Surrogate-model predictions for possibly hypothetical materials:

Crystal & Method & Energy per unit area to separate the interface into unrelaxed slabs [J/m2] \\
\hline
1L lead iodide contacted by osmium(10$\bar{1}$0) & ML-r2SCAN+rVV10 & 0.85 \\
1L bismuth selenide contacted by HfSiS & ML-r2SCAN+rVV10 & 0.30 \\
1L h-BN contacted by rhenium(0001) & ML-r2SCAN+rVV10 & 0.89 \\
1L WSi$_2$N$_4$ contacted by molybdenum disilicide (110) & ML-r2SCAN+rVV10 & 0.37 \\
1L titanium trisulfide contacted by copper(110) & ML-r2SCAN+rVV10 & 1.51 \\
1L phosphorene contacted by vanadium diselenide & ML-r2SCAN+rVV10 & 0.32 \\
1L platinum diselenide contacted by hafnium(0001) & ML-r2SCAN+rVV10 & 3.02 \\
1L platinum disulfide contacted by vanadium nitride (100) & ML-r2SCAN+rVV10 & 0.95 \\
monolayer ZrS3 on TiS2 & ML-r2SCAN+rVV10 & 0.27 \\
1L bismuth telluride contacted by palladium(111) & ML-r2SCAN+rVV10 & 1.86 \\
1L zirconium nitride chloride contacted by iridium(111) & ML-r2SCAN+rVV10 & 0.38 \\
monolayer ZrNCl on PtTe & ML-r2SCAN+rVV10 & 0.23 \\
monolayer PtTe2 on HfTe2 & ML-r2SCAN+rVV10 & 0.25 \\
1L germanium selenide contacted by gold(110) & ML-r2SCAN+rVV10 & 1.11 \\
monolayer α-In2Se3 (tetrahedral In down) on HfSiS & ML-r2SCAN+rVV10 & 0.29 \\
monolayer InSe on NbN(100) & ML-r2SCAN+rVV10 & 1.52 \\
monolayer MoSi2N4 on NbC(100) & ML-r2SCAN+rVV10 & 0.46 \\
1L gallium(II) sulfide contacted by iridium(111) & ML-r2SCAN+rVV10 & 0.90 \\
1L MoSSe (S side down) contacted by zirconium silicon sulfide & ML-r2SCAN+rVV10 & 0.31 \\
1L MoSSe (Se side down) contacted by iridium(100) & ML-r2SCAN+rVV10 & 1.59 \\
1L tin disulfide contacted by niobium nitride (100) & ML-r2SCAN+rVV10 & 2.91 \\
monolayer MoSi2N4 on RuO2(110) & ML-r2SCAN+rVV10 & 0.39 \\
1L antimonene contacted by magnesium(10$\bar{1}$0) & ML-r2SCAN+rVV10 & 0.63 \\
monolayer BiOI on PdTe2 & ML-r2SCAN+rVV10 & 0.23 \\
1L palladium diselenide contacted by copper(111) & ML-r2SCAN+rVV10 & 1.87 \\
monolayer MoS2 on Ti(10-11) & ML-r2SCAN+rVV10 & 3.86 \\
1L molybdenum diselenide contacted by yttrium(0001) & ML-r2SCAN+rVV10 & 2.04 \\
monolayer h-BN on Ru(0001) & ML-r2SCAN+rVV10 & 0.46 \\
1L bismuth telluride contacted by zinc(10$\bar{1}$0) & ML-r2SCAN+rVV10 & 0.42 \\
1L platinum diselenide contacted by zirconium silicon telluride & ML-r2SCAN+rVV10 & 0.27 \\
1L tin monosulfide contacted by nickel(100) & ML-r2SCAN+rVV10 & 2.76 \\